Formula & Symmetry & System & Theory & Result \\
\hline
Tl$_{2}$In$_{4}$SiSe$_{3}$S$_{6}$ & Cc & T/K = 300 & ML-r2SCAN meta-GGA & isotopically pure lattice thermal conductivity 0.299 W/(m K) \\
BaRa$_{3}$Bi$_{4}$S$_{10}$ & C2/c & - & ML-r²SCAN+rVV10 & mean lattice thermal conductivity with one isotope of each element at 300 K by the Boltzmann equation in r2SCAN 0.77 W/(m K) \\